The following values are all machine-learning estimates of the named functional's results, rather than calculations or measurements. Some random noise has been added.

With ML-predicted HSE06, the association energy (energy released on pairing, with all species neutral) for polar orthorhombic HfO2 containing one Cu atom in an interstitial position and an extra Sc atom between lattice sites as nearest neighbours is 0.2 eV.
With the ML-predicted HSE06 functional, the neutral-pair binding energy (positive when the pair is more stable than its separate neutral parts) for 3C-SiC with Zn at a site normally held by Si sitting right next to the V_C defect works out to 3.3 eV.
For Be on a host lattice site at the plane of contact between TiSi2 (C54) and Ge(111) (remark: an idealized interface), the ML-predicted r2SCAN dopant segregation energy (best interface site relative to the semiconductor interior, negative if the interface is preferred) is -1.56 eV.
For substitutional P at the interface of Si(001) with an overlayer of Ti (remark: an idealized interface), the dopant segregation energy at the ML-predicted r2SCAN level of theory is about -1.08 eV.
The entry for the first-neighbour pair formed by Sn substituting for Hf and a single Au interstitial in HfSiO4 records the ML-predicted HSE06 pair stabilization energy (energy saved by combining two neutral defects into a neutral complex) as 1.0 eV.
With exchange and correlation described by ML-predicted HSE06, the pair binding energy for the nearest-neighbour configuration of the Cl_Ge substitutional defect and Pd on a host lattice site in Ge (remark: all defects neutral) is 1.75 eV.
Result for the complex formed when Al at an interstitial site joins a monovacancy with three Al substituted in its first shell in silicon (remark: all defects neutral), ML-predicted HSE06 level, binding energy of the added interstitial: 3.1 eV.
For NbGe2 (CrSi2 type) on SiGe(110) with interstitial Zr at the interface (remark: an idealized interface), the solute segregation energy (energy with the dopant at its preferred interface site less that with it in the semiconductor) expected from ML-predicted r2SCAN is -3.45 eV.
The value we adopt for the ML-predicted HSE06 interstitial detachment energy (cost of moving the added interstitial far from the cluster, all species neutral) of vanadium at an interstitial site added to a vacant site bordered by two In in substitutional positions in Ge is 2.1 eV.
In this work, the binding energy (separated minus paired, all defects neutral) for the Cr interstitial in the first coordination shell of the Te_N substitutional defect in AlN (P63mc) at the ML-predicted HSE06 level is 0.3 eV.
Next is a complex of a single O adatom and substitutional Re on the Mo site at nearest-neighbour separation in monolayer MoS2, where ML-predicted HSE06 puts the neutral-pair binding energy at about 0.9 eV.
With the ML-predicted r2SCAN+rVV10 functional, the relaxed separation energy per unit area for Cu(111)/ZrO2-ended BaZrO3(001) (cubic perovskite structure) with P at a coverage of 1/2 ML between film and substrate (remark: this method failed a lab check: a work of adhesion's change between two substrates) works out to about 0.8 J/m².
In this work, the pair stabilization energy (energy saved by combining two neutral defects into a neutral complex) for a pair of adjacent defects in zinc-blende ZnTe comprising a single C interstitial and N on the Te sublattice at the ML-predicted HSE06 level is 3.96 eV.
